Task: estimate the ML-r2SCAN+rVV10 result for Ca2B2S5 (space group P1).
Answer: effective hole mass 1.57 m_0

Q: What does ML-r2SCAN+U give for Te5Cl2O10F3 (space group Pnma)?
A: The effective hole mass is 4.6 m_0.

Task: estimate the ML-r2SCAN meta-GGA result for promethium titanium oxide (Pm2Ti2O7) (space group Cm).
Answer: effective hole mass 2.69 m_0

Task: estimate the ML-r2SCAN meta-GGA result for NaVO3 (space group C2/c).
Answer: effective hole mass 6.9 m_0

Task: estimate the ML-r2SCAN meta-GGA result for thallium indium sulfide (TlIn3S3) (space group Pnnm).
Answer: effective hole mass 0.62 m_0

Q: What does ML-r2SCAN+rVV10 give for Ca5Gd3Lu5Sb2O14 (space group P4/mmm)?
A: The effective hole mass is 0.44 m_0.

Q: What does ML-r2SCAN meta-GGA give for strontium magnesium zinc oxide (SrMg30ZnO32) (space group P4/mmm)?
A: The effective hole mass is 2.98 m_0.

Q: What does ML-r2SCAN meta-GGA give for BiSnF5 (space group C2/c)?
A: The effective hole mass is 2.03 m_0.

Task: estimate the ML-r2SCAN+rVV10 result for C12H6N4O2Te2 (space group P2_1/c).
Answer: effective hole mass 2.60 m_0

Task: estimate the ML-r2SCAN+rVV10 result for Sc2Tl2InAsPtSe9 (space group C222).
Answer: effective hole mass 0.89 m_0

Q: What does ML-r2SCAN+rVV10 give for silver ruthenium chloride (Ag2RuCl6) (space group R-3)?
A: The effective hole mass is 3.7 m_0.

Task: estimate the ML-r2SCAN meta-GGA result for Cd2SiAg4SnS8 (space group P3m1).
Answer: effective hole mass 1.05 m_0

Task: estimate the ML-r2SCAN+rVV10 result for Mo12H15Cl2NO2S (space group Cc).
Answer: effective hole mass 9.7 m_0

Task: estimate the ML-r2SCAN+U result for SrMn(PO4)2 (space group C2/m).
Answer: effective hole mass 2.98 m_0

Task: estimate the ML-r2SCAN meta-GGA result for SrCuTi(PO4)3 (space group R3c).
Answer: effective hole mass 2.52 m_0

Q: What does ML-r2SCAN+rVV10 give for SbSe2F (space group Pm)?
A: The effective hole mass is 0.63 m_0.

Q: What does ML-r2SCAN meta-GGA give for K2MgCdF6 (space group Fm-3m)?
A: The effective hole mass is 2.41 m_0.

Task: estimate the ML-r2SCAN+U result for silver calcium indium fluoride (AgCa2InF8) (space group C2/m).
Answer: effective hole mass 9.2 m_0

Q: What does ML-r2SCAN+rVV10 give for Rb2MnGeS4 (space group Fddd)?
A: The effective hole mass is 8.1 m_0.

Q: What does ML-r2SCAN meta-GGA give for potassium cobalt silver sulfide (K3Co4AgS8) (space group R3)?
A: The effective hole mass is 4.5 m_0.

Q: What does ML-r2SCAN+U give for lithium titanium vanadium oxide (Li3Ti2V3O10) (space group C222_1)?
A: The effective hole mass is 9.2 m_0.

Q: What does ML-r2SCAN+rVV10 give for copper zinc gallium sulfide (CuZn10GaS12) (space group P31m)?
A: The effective hole mass is 1.52 m_0.

Task: estimate the ML-r2SCAN meta-GGA result for magnesium tantalum thorium oxide (Mg3Ta6Th4O26) (space group P-62m).
Answer: effective hole mass 4.7 m_0

Q: What does ML-r2SCAN+U give for Rb3Zn2NiF9 (space group P-3m1)?
A: The effective hole mass is 3.21 m_0.